# Approximate values from a learned model for known or invented materials

FrY3Cl10 in Fm-3m / ML-r2SCAN meta-GGA / electronic permittivity by r2SCAN 3.0
La16InGa2Sn3 in C2/m / ML-r2SCAN meta-GGA / plasma frequency 1.9 eV
RuAl(110) on a BaWO4(001) substrate / ML-r²SCAN+rVV10 with HSE06 band edges / electron barrier 2.0 eV
Cs4RaI6 in R-3c / ML-r²SCAN+rVV10 / shear modulus 5 GPa
YPt2Zn3 in P6/mmm, (10-11) face / ML-RPBE / adsorption energy of CO by RPBE -1.0 eV
amorphous Mg46Hf38Si16 oxide / ML-r²SCAN with HSE06's shift (remark: a learned potential made the glass; this method failed a lab check) / estimated Tauc gap 5.8 eV
W2OsN in P-6m2, (20-21) face / ML-r2SCAN meta-GGA / surface energy 3.5 J/m2
Ag, isolated Ga solute atom / ML-r2SCAN meta-GGA / heat of solution from its element 0.0 eV
Zr8RuN2O4 in C2/c, (21-1) surface / ML-r2SCAN meta-GGA / work function 3.1 eV
La2H4Se in R-3m / ML-r2SCAN meta-GGA / estimated band gap 2.5 eV
amorphous silicon tantalum oxynitride (Ta/(Si+Ta) = 0.03, N/(N+O) = 0.21) / ML-r2SCAN meta-GGA (remark: a learned potential made the glass) / formation energy -2.4 eV/atom
PtTe2/h-BN monolayer / ML-r²SCAN+rVV10 with HSE06 band edges (remark: this method failed a lab check) / electron barrier 3.2 eV